# Values estimated by a neural network for known or invented materials

With ML-r²SCAN+rVV10, we obtain for the strontium zinc oxide (100) [Pnma]/YCu5(0001) [P6/mmm] interface (remark: this method failed a lab check) a separation work of 1.94 J/m². Calculations on a-SiScSrYON (19.2 at.% Si, 14.6 at.% Sc, 2.3 at.% Sr, 2.3 at.% Y, 52.3 at.% O and 9.2 at.% N) with an ML model of a learned potential yield a density of 3.28 g cm⁻³. With ML-DFT (r2SCAN), we obtain for Hf10 N3 Ti5 Tl3 in P4/mmm, No. 123 a ΔEf of -0.62 eV/atom. With ML-DFT (r2SCAN), we obtain for crystalline Ta3NbC4 deposited on a-HfO2, with 4.5 O/nm² at the interface (remark: a learned potential made the glass; this method failed a lab check) an effective work function of 4.03 eV. Calculations on C9H20O4S2 in P-1, No. 2 with ML-r²SCAN+rVV10 yield an effective hole mass of 10.9 m_0. Calculations on Cs1 Ir1 Mo2 O8 in P-3m1, No. 164 with ML-r²SCAN+U yield a me* of 2.8 m_0. Calculations on C6 Cs1 In1 N6 Ru1 in F-43m, No. 216 with ML-DFT (r2SCAN) yield an electronic dielectric permittivity εel (r2SCAN meta-GGA) of 2.97. Calculations on Cr1 N4 Ti3 in Pm-3m, No. 221 with ML-DFT (PBEsol) yield an intrinsic resistivity at 300 K of 25.2 micro-ohm cm. Calculations on YTi6Sn2Sb2 in R-3m with ML-DFT (r2SCAN) yield a B0 of 97 GPa. Calculations on zinc-site iridium in Cu2 S3 Se1 Sn1 Zn1 in P1, No. 1 with ML-DD-RSH-CAM (remark: further charges may be stable) yield a (0/+1) defect level above the top of the valence band of 1.08 eV. Calculations on Al1 Br3 H2 S1 in Pmn21, No. 31 with ML-hybrid DFT (HSE06) yield an estimated band gap of 5.49 eV. With ML-r²SCAN+rVV10, we obtain for Ba1 Cs2 S1 Se3 Th1 in P2/m, No. 10 a shear modulus μ of 16.6 GPa. Calculations on Ba2BiSbO6(11-20) [R-3] on top of copper scandium oxide (10-10) [P63/mmc] with ML-r²SCAN+rVV10 with HSE06 band edges yield a valence-band offset (Ba2BiSbO6 minus CuScO2) of -0.50 eV. With ML-HSE06 + spin-orbit coupling, we obtain for the junction between GaSb0.1875As0.8125 and Ga0.75In0.25P, (001) orientation, at the in-plane lattice constant of In0.25Ga0.75As (remark: this method failed a lab check) a conduction-band offset (In0.25Ga0.75P minus GaAs0.8125Sb0.1875) of 0.28 eV. With ML-DFT (r2SCAN), we obtain for the (001) surface of Ta2PdAs in P42/n a work function φ of 4.29 eV. Calculations on Y3In4CuAgRh5 in P1 with ML-DFT (r2SCAN) yield a ħω_p of 3.21 eV. With ML-DFT (r2SCAN), we obtain for Nb1 O4 S3 Sm3 in Pna21, No. 33 a me* of 5.2 m_0. Calculations on antimony-site tungsten in K1 Sb1 in P21/c, No. 14 with ML-hybrid DFT (HSE06) (remark: further charges may be stable) yield a (0/+1) defect level above the top of the valence band of 0.54 eV. Calculations on SrNiSi2O6 in P21 with ML-r²SCAN+U (remark: without LO-TO splitting) yield a top zone-centre optical mode of 1080 1/cm. Calculations on amorphous Co-Y-W alloy (19 at.% Y and 8 at.% W, balance Co) with ML-DFT (r2SCAN) (remark: a learned potential made the glass; the modulus is about 15% above a fully relaxed glass's) yield a Young's modulus E of 103 GPa. Calculations on Ag1 Fe1 O2 in P63/mmc, No. 194 with ML-r²SCAN+U and HSE06 yield an electronic dielectric constant of 6.19. Calculations on amorphous indium tungsten gallium oxide (W/(In+W+Ga) = 0.23, Ga/(In+W+Ga) = 0.15) with ML-r²SCAN+rVV10 (remark: a learned potential made the glass) yield a formation energy relative to the pure elements of -1.96 eV/atom. With ML-r²SCAN+D4, we obtain for a Th1 Y1(110) slab in P4/nmm, No. 129 a specific surface energy of 1.11 J/m². With ML-DFT (r2SCAN), we obtain for amorphous La53Al32Te15 oxide (remark: a learned potential made the glass) an energy of formation (E_form) of -3.12 eV/atom.